{"formula": "hexagonal Ca2W3O8", "sg": "P6_3mc", "xc": "ML-r2SCAN+U", "modulus of elasticity in tension [GPa]": 114}
{"formula": "Zr5Hg3", "sg": "P4/mmm", "xc": "ML-r2SCAN meta-GGA", "modulus of elasticity in tension [GPa]": 99}
{"formula": "monoclinic Pu7Os4C9", "sg": "C2/m", "xc": "ML-r2SCAN meta-GGA", "modulus of elasticity in tension [GPa]": 168}
{"formula": "Sr2Fe4Si3N2", "sg": "C2", "xc": "ML-r2SCAN meta-GGA", "modulus of elasticity in tension [GPa]": 150}
{"formula": "monoclinic CoRh5Se8", "sg": "P2/m", "xc": "ML-GGA-PBEsol", "modulus of elasticity in tension [GPa]": 133}
{"formula": "Tb6Se2Ru13Ir3", "sg": "R-3m", "xc": "ML-r2SCAN meta-GGA", "modulus of elasticity in tension [GPa]": 151}
{"formula": "tetragonal Sc2P2NiIrFe2", "sg": "P-4m2", "xc": "ML-r2SCAN meta-GGA", "modulus of elasticity in tension [GPa]": 195}
{"formula": "orthorhombic H24C10SeS2Cl12", "sg": "P2_12_12", "xc": "ML-r2SCAN+rVV10", "modulus of elasticity in tension [GPa]": 14.3}
{"formula": "cubic AsTe3", "sg": "Ia-3d", "xc": "ML-r2SCAN+rVV10", "modulus of elasticity in tension [GPa]": 33.2}
{"formula": "rhombohedral TiSnCl6", "sg": "R-3", "xc": "ML-r2SCAN+rVV10", "modulus of elasticity in tension [GPa]": 25.6}
{"formula": "orthorhombic Zr2Co2Si", "sg": "Cmmm", "xc": "ML-r2SCAN meta-GGA", "modulus of elasticity in tension [GPa]": 150}
{"formula": "tetragonal Mg2RuIr3Si4", "sg": "P-4m2", "xc": "ML-r2SCAN meta-GGA", "modulus of elasticity in tension [GPa]": 144}
{"formula": "monoclinic FrC8Bi3", "sg": "P2_1/m", "xc": "ML-r2SCAN+rVV10", "modulus of elasticity in tension [GPa]": 88}
{"formula": "LiCdNbO4", "sg": "Cmcm", "xc": "ML-r2SCAN meta-GGA", "modulus of elasticity in tension [GPa]": 88}
{"formula": "monoclinic AsMoS3", "sg": "P2_1/m", "xc": "ML-r2SCAN meta-GGA", "modulus of elasticity in tension [GPa]": 56}
{"formula": "rhombohedral CaAl2O4", "sg": "R-3m", "xc": "ML-r2SCAN+rVV10", "modulus of elasticity in tension [GPa]": 130}